* amorphous As43Se57: ML-DFT-r2SCAN (remark: a learned potential made the glass) static dielectric constant 11.3
* tantalum disilicide/3C-SiC (110): ML-DFT-r2SCAN interface energy 2.87 J/m²
* amorphous Zr0.76Si0.24O2: ML-DFT-r2SCAN (remark: a learned potential made the glass) static dielectric constant 17.6
* Sn2O2(SO4) (C2/c, No. 15), (10-1) slab: an ML model of the study of adsorption in HSE06+D4 (starting from r2SCAN+rVV10's structures) adsorption energy of CO by HSE06+D4 -0.36 eV
* In0.0625Ga0.9375As0.8125P0.1875/Al0.375Ga0.625As0.75Sb0.25 on GaAs(001): ML-HSE06 with spin–orbit coupling (remark: this method failed a lab check) hole barrier from the first layer into the second -0.27 eV
* SrMgH4 (Cmcm), (010) surface, from the bulk band edges: ML-DFT-HSE06 ionization energy 5.59 eV
* amorphous Mg94As6 oxide: ML-DFT-r2SCAN (remark: a learned potential made the glass) static dielectric constant 10.1
* AgAl2O2(AsO4) (C2/c, No. 15): ML-DFT-r2SCAN hole mass 10.2 m_e
* Co2ZnGe2 (0001) (P-3m1, No. 164): ML-RPBE adsorption energy of C by RPBE 2.94 eV
* V2Co3Ni (Cmmm), (110) surface: ML-r2SCAN+rVV10 work function 4.41 eV
* MnGaAlTe3Se (P1, No. 1): ML-r2SCAN+rVV10 formation energy -0.58 eV per atom
* amorphous Hf0.88Sc0.12OxNy (N/(N+O) = 0.35): ML-r2SCAN with HSE06's shift (remark: a learned potential made the glass; this method failed a lab check) estimated Tauc gap 3.51 eV
* Pd7InP2Te2 (P2/m, No. 10): ML-DFT-r2SCAN shear modulus 31.1 GPa
* EuS13 (Fm-3c, No. 226): ML-DFT-PBEsol phonon-limited resistivity at 300 K 95 μΩ cm
* amorphous Hf55Sc31Co14 oxynitride with 50% N: ML-r2SCAN with HSE06's shift (remark: a learned potential made the glass; this method failed a lab check) estimated Tauc gap 3.12 eV
* (SeH4)8(SeS2) (C2, No. 5), N at the Se position: an ML model of the study of a defect (r2SCAN+rVV10, against HSE06's band edges) (remark: further charges may be stable) defect's formation energy in mid-gap, under the growth that favours it 2.07 eV
* LiAlAs2O7 (C2, No. 5): ML-DFT-r2SCAN static dielectric constant 9.9
* Se11H14ClVO2 (P21, No. 4): ML-DFT-HSE06 estimated band gap 2.02 eV
* Al with Na in solid solution (500 K): ML-DFT-r2SCAN free energy of segregation to grain boundaries -0.82 eV
* Ca8Bi5P (I-4, No. 82): ML-DFT-PBEsol phonon-limited resistivity at 300 K 99 μΩ cm
* CdIn2Po4 (110) (I-4, No. 82): ML-r2SCAN+rVV10 surface energy 0.38 J/m²
* Rb6TeO8 (Fm-3m, No. 225), at a temperature of 300 K: ML-r2SCAN+U isotopically pure lattice thermal conductivity 1.16 W/(m K)
* FrNa3Mg4F12 (Im-3, No. 204): ML-DFT-r2SCAN formation energy -3.49 eV per atom
* MoCr3 (Fm-3m): ML-DFT-r2SCAN formation energy 0.12 eV per atom